Q: What does ML-r²SCAN give for tetragonal Mg2Cr2AsIr in I4mm?
A: The incompressibility K is 96 GPa.

Task: estimate the ML-r2SCAN+rVV10 result for tetragonal LaScZn2Sb4 in P4mm.
Answer: incompressibility K 62 GPa

Task: estimate the ML-r²SCAN result for trigonal Zr2NGaB8 in P-3.
Answer: incompressibility K 191 GPa

Task: estimate the ML-r2SCAN+rVV10 result for rhombohedral SnGe2Bi2Se6 in R-3m.
Answer: incompressibility K 37 GPa